{"compound": "β-(Al0.75Ga0.25)2O3/β-Al0.75In0.25GaO3 interface, (010) orientation, at the in-plane lattice constant of β-In0.5Al1.5O3", "method": "an ML model of a dielectric-dependent hybrid+SOC", "remark": "this method failed a lab check", "ΔEc (β-Al0.75In0.25GaO3 relative to β-Al1.5Ga0.5O3) [eV]": -1.0}
{"compound": "Ca4MgPdSi2", "space_group": "I4/mcm", "method": "ML-r2SCAN", "bulk modulus [GPa]": 49}
{"compound": "orthorhombic Ni14CuAl", "space_group": "Amm2", "method": "ML-PBEsol+SOC", "room-temperature resistivity [micro-ohm cm]": 6}
{"compound": "LiLa3F10", "space_group": "Fm-3m", "system": "(100) surface, from the bulk band edges", "method": "ML-HSE06", "E_vac − E_VBM [eV]": 9.4}
{"compound": "tetragonal Mg2BeZn2O5", "space_group": "I-4m2", "method": "ML-r2SCAN", "electronic part of the relative permittivity at the r²SCAN level": 3.4}
{"compound": "Th3Eu2", "space_group": "Cmmm", "method": "ML-r2SCAN", "bulk modulus [GPa]": 33}
{"compound": "triclinic C14H10P4Te3", "space_group": "P-1", "method": "ML-HSE06", "estimated band gap Eg [eV]": 1.8}
{"compound": "32.5Nb2O5–39.7WO3–27.8TeO2 glass (mol%)", "method": "ML-r2SCAN", "remark": "a learned potential made the glass", "ε(0)": 19}
{"compound": "amorphous Nb44Si39P17 oxide", "method": "ML-r²SCAN+rVV10", "remark": "a learned potential made the glass", "mass density [g/cm^3]": 3.1}
{"compound": "58.2GeO2–23.4B2O3–18.4P2O5 glass (mol%)", "method": "ML-r²SCAN+rVV10", "remark": "a learned potential made the glass", "Young's modulus [GPa]": 47}
{"compound": "orthorhombic LiBa3LaTeO8", "space_group": "Cmcm", "system": "Vac_O, defect formation energy minimized over growth conditions", "method": "ML-r²SCAN with HSE06 band edges", "remark": "further charges may be stable", "defect formation energy at mid-gap [eV]": 1.2}
{"compound": "4H SiC (11-20)/tetragonal Ca4As2O (001) heterojunction", "method": "ML-r²SCAN+rVV10 with HSE06 band edges", "ΔEv (SiC relative to Ca4As2O) [eV]": -0.6}
{"compound": "TaNi2Ga/AlGaN2 (0001)", "method": "ML-r2SCAN", "interface energy E_int [J/m^2]": 1.6}
{"compound": "tetragonal MgNa2O2", "space_group": "I4_1/amd", "method": "ML-r2SCAN", "electronic part of the relative permittivity at the r²SCAN level": 2.7}
{"compound": "single-layer GaTe supported on NiSi2 (110)", "method": "ML-r²SCAN+rVV10 with HSE06 band edges", "remark": "this method failed a lab check", "Ec − EF at the interface [eV]": 0.9}
{"compound": "KAl(BH₄)₄", "space_group": "P2₁/c", "system": "Nd atom occupying an Al lattice site", "method": "ML-r²SCAN with HSE06 band edges", "remark": "further charges may be stable; 4f levels left out", "charge-state transition level (1+/0) referenced to the VBM [eV]": 1.6}
{"compound": "rhombohedral Tl5Gd3O12", "space_group": "R-3", "system": "Vac_O", "method": "ML-HSE06", "remark": "further charges may be stable", "charge-state transition level (1+/0) referenced to the VBM [eV]": 1.7}
{"compound": "fluorite-type NiSi2 (111)–TiAl (101) interface", "method": "ML-r²SCAN+rVV10", "remark": "this method failed a lab check", "reversible work per unit area to separate the interface into two free surfaces [J/m^2]": 2.9}
{"compound": "BaNd2In2O7", "space_group": "P42/mnm", "system": "Nd vacancy", "method": "ML-r²SCAN with HSE06 band edges", "remark": "further charges may be stable; 4f levels left out", "charge-state transition level (0/1-) referenced to the VBM [eV]": 0.8}
{"compound": "single-layer Bi2Se3 supported on HfSiS", "method": "ML-r²SCAN+rVV10 with HSE06 band edges", "remark": "this method failed a lab check", "Ec − EF at the interface [eV]": -0.6}
{"compound": "tetragonal LaAu2Rh2", "space_group": "P4/nmm", "method": "ML-r2SCAN", "estimated band gap Eg [eV]": 0.0}
{"compound": "trigonal RaGeTeO6", "space_group": "P312", "system": "Vac_Ge", "method": "ML-r²SCAN with HSE06 band edges", "remark": "further charges may be stable", "charge-state transition level (1+/0) referenced to the VBM [eV]": 1.8}
{"compound": "Ba3Na2S4", "space_group": "C2/m", "method": "ML-r²SCAN and r²SCAN+rVV10", "optical permittivity ε_opt": 4.2}
{"compound": "Tl2Bi2Sb2O7", "space_group": "P-3m1", "method": "ML-r2SCAN", "hole mass [m_e]": 1.9}